Estimated by a model fitted to DFT

At the estimated r2SCAN level, Na_Nb with a neighbouring V_Nb in Nb [Im-3m] (bcc) shows a migration enthalpy of 1.12 eV.
At the ML-HSE06 level, a complex of a P_N substitution and a Mn atom at an interstitial site in wurtzite GaN shows a fixed-charge binding energy (q = 0) of 0.21 eV.
At the ML-HSE06 level, the nearest-neighbour configuration of a single As atom replacing N and one Sn atom in place of a host Al atom in wurtzite AlN [P63mc] shows a E_B (neutral) of 0.58 eV.
At the estimated r2SCAN level, Nb migration by the interstitial mechanism in GaAs [F-43m] (zinc-blende, charge 0) shows a hopping barrier for long-range diffusion of 1.48 eV.
At the ML-estimated HSE06 level, Lu at a site normally held by Hf and a single W atom replacing Hf on neighbouring sites in polar orthorhombic HfO2 (remark: shallow levels aren't counted) shows a ε(+1/0) above the valence band maximum of 3.17 eV.
According to ML-estimated HSE06, the Br_O-Ga_O complex in litharge-type SnO has a fixed-charge binding energy for Br_O(+1) + Ga_O(-1) → Br_O–Ga_O(0) of 0.58 eV.
According to surrogate r2SCAN, diffusing Sb interstitials with charge +3 in ZrO2 (tetragonal) has an energy barrier for diffusion (excluding formation) of 2.05 eV.
At the surrogate hybrid DFT (HSE06) level, the complex formed by an Al-for-W substitution and a vanadium interstitial defect in 2H-WSe2 shows a binding energy (positive if they attract) (Al_W(-2) + vanadium_i(+2) → Al_W–vanadium_i(0)) of 2.07 eV.
At the ML-estimated HSE06 level, a nearest-neighbor pair of Zr on the Al site and substitutional Na on the Al sublattice in α-Al2O3 shows a binding energy associated with Na_Al(-2) + Zr_Al(0) → Na_Al–Zr_Al(-2) of 0.29 eV.
According to surrogate HSE06, the Ga-on-O substitution in the first coordination shell of Zr substituting for Mg in MgO [Fm-3m] (remark: shallow levels aren't counted) has a +3/+2 ionization level above the VBM of 2.05 eV.
According to ML-r2SCAN, interstitial Pd atoms, q = +2 in hexagonal La2O3 has a migration barrier of 1.11 eV.
According to ML-HSE06, W in place of one Ca atom paired with a Mn interstitial in fluorite CaF2 (remark: shallow levels aren't counted) has a (+3/+2) level measured from the valence band maximum of 4.59 eV.